Estimated by a model fitted to DFT

WN (10-12)/InAs (110) interface by ML-predicted r2SCAN+rVV10 (remark: this method failed a lab check: work of separation) => work of separation 2.3 J m-2
Fm-3m ZrC(100) on Pm-3n V3Sb(110) by ML-predicted r2SCAN+rVV10 => work of separation 3.8 J m-2